Machine-learning estimates, not calculations

We ran ML-r²SCAN+rVV10 on ScS(100) [Fm-3m] deposited on CuAu(001) [P4/mmm] and found that its work of separation is 1.71 J/m².
When Pd(111) [Fm-3m] deposited on HfH2(101) [I4/mmm] is calculated with ML-r²SCAN+rVV10, the work of separation is 3.8 J/m².
When Be(0001) on SiC(11−20) (4H structure) is calculated with ML-r²SCAN+rVV10 (remark: this method failed its lab check), the work of separation is 2.45 J/m².
When SrZnO2(001) [Pnma] deposited on TiO2(110) [P42/mnm] is calculated with ML-r²SCAN+rVV10, the work of separation is 1.19 J/m².
When Cu3Al(100) [Pmmn] deposited on Mg(10-10) [P63/mmc] is calculated with ML-r²SCAN+rVV10, the work of separation is 2.01 J/m².
We ran ML-r²SCAN+rVV10 on P63/mmc Re(10-10) on I4/mcm Zr2Si(101) and found that its work of separation is 4.29 J/m².
When ScPd3(110) [Pm-3m] deposited on SiO2(100) [P41212] is calculated with ML-r²SCAN+rVV10 (remark: this method failed a lab check: work of separation), the work of separation is 2.63 J/m².
We ran ML-r²SCAN+rVV10 on Al(111) on IrO2(110) (rutile structure) (remark: this method has passed no lab check, and failed one on pairs that react) and found that its work of separation is 3.52 J/m².
When MgAg(110) [Pm-3m] deposited on AlTi4N3(0001) [P63/mmc] is calculated with ML-r²SCAN+rVV10, the work of separation is 3.22 J/m².
When Fm-3m Rh2P(100) on Pm-3m ZrRh3(100) is calculated with ML-r²SCAN+rVV10, the work of separation is 5.55 J/m².
When WC(10-10) [P-6m2] deposited on Cs(100) [Im-3m] is calculated with ML-r²SCAN+rVV10, the work of separation is 0.97 J/m².
We ran ML-r²SCAN+rVV10 on Ti6O(0001) [P-31c] deposited on TiTe2(0001) [P-3m1] and found that its work of separation is 2.13 J/m².
We ran ML-r²SCAN+rVV10 on Au(111) on ScN(001) (rock salt structure) (remark: this method failed its lab check) and found that its work of separation is 1.19 J/m².
When I4/mcm Nb5Si3(100) on Fm-3m RbBr(100) is calculated with ML-r²SCAN+rVV10 (remark: this method failed a lab check: work of separation), the work of separation is 0.65 J/m².
We ran ML-r²SCAN+rVV10 on LaCuO3(11-20) [R-3c] deposited on MoO3(100) [Pnma] (remark: this method failed a lab check: work of separation) and found that its work of separation is 0.34 J/m².
We ran ML-r²SCAN+rVV10 on RhTe(10-11) [P63/mmc] deposited on ZrIr3(100) [Pm-3m] and found that its work of separation is 3.21 J/m².
We ran ML-r²SCAN+rVV10 on Ti2GaN(0001) [P63/mmc] deposited on SrCl2(111) [Fm-3m] (remark: this method failed a lab check: work of separation) and found that its work of separation is 0.73 J/m².
When Y3Ge5(011) [Fdd2] deposited on CaZrO3(010) [Pnma] is calculated with ML-r²SCAN+rVV10 (remark: this method failed a lab check: work of separation), the work of separation is 1.62 J/m².
When AuSn4(010) [Ccce] deposited on CrSi2(10-10) [P6222] is calculated with ML-r²SCAN+rVV10 (remark: this method failed a lab check: work of separation), the work of separation is 2.16 J/m².
We ran ML-r²SCAN+rVV10 on Fm-3m Ca(100) on Fm-3m ZrO2(110) (remark: this method failed a lab check: work of separation) and found that its work of separation is 1.65 J/m².
We ran ML-r²SCAN+rVV10 on TiB(101) [Pnma] deposited on MgF2(100) [P42/mnm] (remark: this method failed a lab check: work of separation) and found that its work of separation is 1 J/m².
When Fm-3m GdSb(100) on P4/mbm KAlF4(001) is calculated with ML-r²SCAN+rVV10 (remark: this method failed a lab check: work of separation), the work of separation is 0.43 J/m².
We ran ML-r²SCAN+rVV10 on BN(0001) [P63/mmc] deposited on AgI(111)A [F-43m] and found that its work of separation is 0.26 J/m².
When Fm-3m LaTe(100) on P63/mmc Tb(0001) is calculated with ML-r²SCAN+rVV10, the work of separation is 1.29 J/m².
We ran ML-r²SCAN+rVV10 on HfTe5(010) [Cmcm] deposited on CoPt(101) [P4/mmm] and found that its work of separation is 1.04 J/m².
We ran ML-r²SCAN+rVV10 on BaAl2O4(0001) [P6322] deposited on CaSb2O6(11-20) [P-31m] and found that its work of separation is 2.32 J/m².
When the CaO(001)–Cd(0001) interface is calculated with ML-r²SCAN+rVV10 (remark: this method failed a lab check: a work of adhesion's change between two substrates), the work of separation is 0.63 J/m².
We ran ML-r²SCAN+rVV10 on Ta2GaC(0001) [P63/mmc] deposited on Lu(10-10) [P63/mmc] and found that its work of separation is 4.04 J/m².
When TaRu(101) [P4/mmm] deposited on YZn(110) [Pm-3m] is calculated with ML-r²SCAN+rVV10, the work of separation is 3.26 J/m².
When TiIr3(100) [Pm-3m] deposited on Ta2AlC(0001) [P63/mmc] is calculated with ML-r²SCAN+rVV10, the work of separation is 6.98 J/m².
We ran ML-r²SCAN+rVV10 on Ba3V2O8(01-12) [R-3m] deposited on CaSnO3(001) [Pnma] and found that its work of separation is 1.24 J/m².
When Ru5Si3(010) [Pbam] deposited on NaCl(100) [Fm-3m] is calculated with ML-r²SCAN+rVV10 (remark: this method failed a lab check: work of separation), the work of separation is 0.63 J/m².